Estimated by a model fitted to DFT

Al (001)/YVO4 (110) stack
functional: surrogate r2SCAN+rVV10
remark: this method failed a lab check: a work of adhesion's change between two substrates
work of separation: 0.91 J/m²

NdCd (100)/CoGa3 (001) interface
functional: surrogate r2SCAN+rVV10
work of separation: 3.03 J/m²

Ti8C5 (01-12)/InP (100) interface
functional: surrogate r2SCAN+rVV10
remark: this method failed a lab check: work of separation
work of separation: 2.86 J/m²

Cr (111)/KHoS2 (10-11) interface
functional: surrogate r2SCAN+rVV10
remark: this method failed a lab check: work of separation
work of separation: 1.33 J/m²

ScSi (001)/Re (0001) interface
functional: surrogate r2SCAN+rVV10
work of separation: 3.55 J/m²

MnSb (10-10)/YB6 (111) interface
functional: surrogate r2SCAN+rVV10
work of separation: 0.89 J/m²

Fd-3m Bi2Ru2O7(110) on Fd-3m YIr2(110)
functional: surrogate r2SCAN+rVV10
work of separation: 3.02 J/m²

Fd-3m LuRh2(100) on P-62m TaN(10-11)
functional: surrogate r2SCAN+rVV10
work of separation: 3.43 J/m²

Fm-3m Pb(100) on P6/mmm NbAu2(10-10)
functional: surrogate r2SCAN+rVV10
work of separation: 2.37 J/m²

ScPtSb (110)/La2Hf2O7 (110) interface
functional: surrogate r2SCAN+rVV10
work of separation: 0.9 J/m²

LaRh (010)/NdCd (110) interface
functional: surrogate r2SCAN+rVV10
work of separation: 1.5 J/m²

P63/mmc Ru(0001) on Fm-3m ScS(100)
functional: surrogate r2SCAN+rVV10
work of separation: 2.46 J/m²

Im-3m Mo(110) on I4/mmm TaNi2(112)
functional: surrogate r2SCAN+rVV10
work of separation: 5.06 J/m²

Fm-3m ZrB12(100) on Fm-3m NaF(100)
functional: surrogate r2SCAN+rVV10
remark: this method failed a lab check: work of separation
work of separation: 0.46 J/m²

Ti5Te4 (110)/YAg (111) interface
functional: surrogate r2SCAN+rVV10
work of separation: 1.32 J/m²

Pnma LaLuO3(100) on I4mm Pb2ZrTiO6(100) [perovskite (110)]
functional: surrogate r2SCAN+rVV10
work of separation: 2.73 J/m²

Nb5Te4 (100)/Sr3SnO (100) interface
functional: surrogate r2SCAN+rVV10
work of separation: 0.68 J/m²

ScGe2 (010)/Nb3Te (110) interface
functional: surrogate r2SCAN+rVV10
work of separation: 4.42 J/m²

Pnma CaH2(100) on I-42d SiO2(001)
functional: surrogate r2SCAN+rVV10
work of separation: 2.19 J/m²

NbRu (101)/VP (10-10) interface
functional: surrogate r2SCAN+rVV10
work of separation: 3.8 J/m²

TiGe2 (111)/YP (100) interface
functional: surrogate r2SCAN+rVV10
work of separation: 0.95 J/m²

YZn (110)/V3B2 (100) interface
functional: surrogate r2SCAN+rVV10
work of separation: 3.37 J/m²

hexagonal YSi2 (10-10)/ZrSi2 (010) interface
functional: surrogate r2SCAN+rVV10
work of separation: 2.79 J/m²

P-3m1 PtSe2(0001) on P63/m Si3N4(0001)
functional: surrogate r2SCAN+rVV10
remark: this method failed a lab check: work of separation
work of separation: 0.75 J/m²